Neural-network predictions for known or invented materials (not calculations):

Li4Cu2Te3 (P-3m1), Mg on Li's site | ML-r2SCAN with HSE06 band edges (remark: further charges may be stable) | donor level (+/0) above Ev 1.67 eV
Cs5ScMo4O16 (C2/c), Mo on the Sc site | ML-r2SCAN with HSE06 band edges (remark: further charges may be stable) | donor level (+/0) above Ev 3.30 eV
ordered Mg0.25Hg0.5Cd0.25Te (I-42m), Pm dopant on a Hg site | ML-r2SCAN+rVV10 with HSE06 band edges (remark: further charges may be stable; 4f levels left out) | donor level (+/0) above Ev 1.12 eV
LuGa3O6 (R3), N on O's site | ML-DD-RSH-CAM (remark: further charges may be stable) | donor level (+/0) above Ev 2.50 eV
BaB2Se4 (Cc), interstitial Ba | ML-r2SCAN with HSE06 band edges (remark: further charges may be stable) | donor level (+/0) above Ev 2.34 eV
GaTi2VO8 (P2/c), Th dopant on a vanadium site | ML-DFT-HSE06 (remark: further charges may be stable) | donor level (+/0) above Ev 0.57 eV
RbMgAlP2 (P2/c), P vacancy | ML-DFT-HSE06 (remark: further charges may be stable) | donor level (+/0) above Ev 1.83 eV
high-temperature monoclinic bismuth(III) phosphate, Cl dopant on an O site | ML-r2SCAN with HSE06 band edges (remark: further charges may be stable) | donor level (+/0) above Ev 3.81 eV
BaLaMg5As5 (P2_1), vacant As site | ML-DD-RSH-CAM (remark: further charges may be stable) | donor level (+/0) above Ev 1.57 eV
In2S3 (R-3c), F on S's site | ML-r2SCAN with HSE06 band edges (remark: further charges may be stable) | donor level (+/0) above Ev 1.38 eV
Sr6TiO8 (Fm-3m), Co dopant on a Ti site | ML-r2SCAN with HSE06 band edges (remark: further charges may be stable) | donor level (+/0) above Ev 1.25 eV
silver zinc phosphate (AgZnPO4) (P2_1/c), Al dopant on a Zn site | ML-DFT-HSE06 (remark: further charges may be stable) | donor level (+/0) above Ev 3.36 eV